A fitted model's guesses for materials that may not exist.

* Sr₃MoO₆ (strontium molybdenum oxide) in P2₁/c, #14, 300 K: ML-r2SCAN meta-GGA median free path (heat carriers) 10.5 nm